According to ML-r2SCAN+rVV10, a neutral H vacancy in Sn16H12Ag2P8 (P-1) (H-rich) has a change in net magnetic moment of 0.28 Bohr magnetons.